Neither calculated nor measured, every value below is a machine-learned model's estimate of what the named method would find. Some random noise has been added.

Property: binding energy (positive if they attract) (between neutral defects); system: Si on Al's site next to interstitial Nb in theta-Al2O3 (C2/m); ML-HSE06 value: -0.2 eV.
ML-HSE06 predicts the pairing energy (isolated defects minus complex) for neutral defects for a vacancy of O next to Re on Sn's site in rutile SnO2 (P42/mnm) to be about 0.7 eV.
System: an oxygen–carbon defect pair (O_i–C_S) in 2H-MoS2 (P6_3/mmc); functional: ML-HSE06; pair binding energy (neutral pair from neutral constituents, positive if bound): 2.5 eV.
For the V$_{La}$–Nb$_{La}$ center in A-La$_2$O$_3$, ML-HSE06 gives the binding energy (positive if they attract) (between neutral defects) as 4.6 eV.
